Surrogate-model predictions

Compound, Method, Work per unit area to separate the interface into two free surfaces [J/m2]
film of NbRu(110) on Au(100), ML-r2SCAN+rVV10, 3.6